Q: What does ML-HSE06 with spin–orbit coupling give for the interface of Sn₀.₀₉₃₇₅Ge₀.₉₀₆₂₅ with Ge₀.₆₈₇₅Si₀.₃₁₂₅ grown on Si₀.₅Ge₀.₅(001) (remark: this method failed a lab check)?
A: The hole barrier from the first layer into the second is 0.5 eV.

Q: What does ML-HSE06 with spin–orbit coupling give for the interface of Ga₀.₁₈₇₅In₀.₈₁₂₅As with In₀.₁₂₅Al₀.₇₅Ga₀.₁₂₅As₀.₈₁₂₅Sb₀.₁₈₇₅ grown on Al₀.₈₁₂₅Ga₀.₁₈₇₅Sb(001) (remark: this method failed a lab check)?
A: The hole barrier from the first layer into the second is 0.0 eV.

Task: estimate the ML-HSE06 with spin–orbit coupling result for In0.3125Ga0.6875As0.3125Sb0.6875/In0.25Ga0.75As on GaSb(110) (remark: this method failed a lab check).
Answer: hole barrier from the first layer into the second 0.3 eV

Task: estimate the ML-HSE06 with spin–orbit coupling result for the interface of Ga₀.₀₆₂₅Al₀.₉₃₇₅Sb with In₀.₆₂₅Al₀.₃₇₅As₀.₈₁₂₅Sb₀.₁₈₇₅ grown on In₀.₈₁₂₅Ga₀.₁₈₇₅P(001) (remark: this method failed a lab check).
Answer: hole barrier from the first layer into the second 0.4 eV

Q: What does ML-HSE06 with spin–orbit coupling give for the interface of In₀.₅Ga₀.₅As₀.₉₃₇₅Sb₀.₀₆₂₅ with In₀.₇₅Ga₀.₂₅As₀.₅P₀.₅ grown on InP(001) (remark: this method failed a lab check)?
A: The hole barrier from the first layer into the second is 0.3 eV.

Q: What does ML-HSE06 with spin–orbit coupling give for the interface of In₀.₅Al₀.₅As₀.₇₅Sb₀.₂₅ with In₀.₅Al₀.₅As₀.₅Sb₀.₅ grown on GaSb(001) (remark: this method failed a lab check)?
A: The hole barrier from the first layer into the second is -0.1 eV.

Q: What does ML-HSE06 with spin–orbit coupling give for the interface of Ge₀.₇₈₁₂₅Si₀.₂₁₈₇₅ with Si₀.₄₆₈₇₅Ge₀.₄₃₇₅Sn₀.₀₉₃₇₅ grown on Si₀.₅Ge₀.₅(001) (remark: this method failed a lab check)?
A: The hole barrier from the first layer into the second is 0.0 eV.

Q: What does ML-HSE06 with spin–orbit coupling give for the interface of InP₀.₃₁₂₅As₀.₆₈₇₅ with In₀.₄₃₇₅Al₀.₄₃₇₅Ga₀.₁₂₅Sb grown on CdS₀.₆₂₅Te₀.₃₇₅(110) (remark: this method failed a lab check)?
A: The hole barrier from the first layer into the second is -0.7 eV.

Task: estimate the ML-HSE06 with spin–orbit coupling result for the interface of Ga₀.₉₃₇₅In₀.₀₆₂₅N with Ga₀.₁₈₇₅Al₀.₈₁₂₅N grown on Al₀.₅Ga₀.₅N(0001) (remark: this method failed a lab check).
Answer: hole barrier from the first layer into the second 0.7 eV

Task: estimate the ML-HSE06 with spin–orbit coupling result for the interface of Ga₀.₄₃₇₅Al₀.₅₆₂₅P with AlSb₀.₀₆₂₅P₀.₉₃₇₅ grown on GaP(001) (remark: this method failed a lab check).
Answer: hole barrier from the first layer into the second -0.2 eV

Q: What does ML-HSE06 with spin–orbit coupling give for Cd0.0625Mg0.9375S/In0.5Al0.25Ga0.25P on InP(001) (remark: this method failed a lab check)?
A: The hole barrier from the first layer into the second is -1.7 eV.

Q: What does ML-HSE06 with spin–orbit coupling give for the interface of Ge₀.₇₅Si₀.₂₅ with AlAs grown on GaP(001) (remark: this method failed a lab check)?
A: The hole barrier from the first layer into the second is 1.0 eV.

Q: What does ML-HSE06 with spin–orbit coupling give for the interface of InAs with Hg₀.₂₅Zn₀.₂₅Cd₀.₀₆₂₅Mg₀.₄₃₇₅Se grown on InAs(001) (remark: this method failed a lab check)?
A: The hole barrier from the first layer into the second is 0.8 eV.

Q: What does ML-HSE06 with spin–orbit coupling give for the interface of In₀.₄₃₇₅Al₀.₅₆₂₅As₀.₄₃₇₅P₀.₅₆₂₅ with Ga₀.₈₇₅Al₀.₁₂₅P grown on Zn₀.₅Mg₀.₅S(001) (remark: this method failed a lab check)?
A: The hole barrier from the first layer into the second is 0.1 eV.

Task: estimate the ML-HSE06 with spin–orbit coupling result for the interface of AlAs₀.₀₆₂₅P₀.₀₆₂₅Sb₀.₈₇₅ with Mg₀.₅₆₂₅Hg₀.₄₃₇₅Se grown on InAs(001) (remark: this method failed a lab check).
Answer: hole barrier from the first layer into the second 1.1 eV

Task: estimate the ML-HSE06 with spin–orbit coupling result for In0.4375Al0.375Ga0.1875As0.875Sb0.125/In0.1875Ga0.8125Sb on In0.875Al0.125As(001) (remark: this method failed a lab check).
Answer: hole barrier from the first layer into the second -0.7 eV